Estimates, from a fitted model

For Ag2HgGeO4: ML-estimated fusion temperature ≈ 880 K
The room-temperature ML-estimated temperature of fusion for CuRh$_{2}$Se$_{3.5}$Te$_{0.5}$ is approximately 1300 K.
Near room temperature, the ML-estimated point of fusion of Al3Ba9Cl33Tl2 is 769 kelvin.